Estimates for ideal, clean interfaces

monoclinic HfO₂ (10-1)/scheelite-type SrZnF₄ (101) interface; surrogate r2SCAN+rVV10; ideal work of separation (W_sep): 1.65 J/m²
tetragonal MoSi₂ (101)/cubic CoSi₂ (111) interface; surrogate r2SCAN+rVV10; ideal work of separation (W_sep): 2.83 J/m²
6H SiC (0001)B/hexagonal GaS (0001) interface; surrogate r2SCAN+rVV10; ideal work of separation (W_sep): 0.49 J/m²
R-3c LaCuO3(10-14) on Fm-3m SnTe(110); surrogate r2SCAN+rVV10 (remark: this method failed a lab check: work of separation); ideal work of separation (W_sep): 1.23 J/m²
cubic LaPt₂ (111)/cubic Laves phase YRh₂ (111) interface; surrogate r2SCAN+rVV10; ideal work of separation (W_sep): 3.93 J/m²
cubic RuAl (100)/NaCl-type KH (100) interface; surrogate r2SCAN+rVV10 (remark: this method failed a lab check: work of separation); ideal work of separation (W_sep): 1.54 J/m²
Im-3m Fe(111) on I41md NbP(001); surrogate r2SCAN+rVV10; ideal work of separation (W_sep): 4.71 J/m²
Fe2P-type Pd₂Si (0001)/trigonal TiTe₂ (0001) interface; surrogate r2SCAN+rVV10; ideal work of separation (W_sep): 1.28 J/m²
hexagonal Hf (10-11)/cubic NaCl (110) interface; surrogate r2SCAN+rVV10 (remark: this method failed a lab check: work of separation); ideal work of separation (W_sep): 0.79 J/m²
rhombohedral Bi (0001)/hexagonal TaB₂ (0001) interface; surrogate r2SCAN+rVV10; ideal work of separation (W_sep): 1.45 J/m²
tetragonal V₃B₂ (201)/hexagonal Zr₅Si₃ (10-10) interface; surrogate r2SCAN+rVV10; ideal work of separation (W_sep): 4.58 J/m²
cubic YbHg (110)/rhombohedral LaAlO₃ (11-20) interface; surrogate r2SCAN+rVV10 (remark: this method failed a lab check: work of separation); ideal work of separation (W_sep): 1.48 J/m²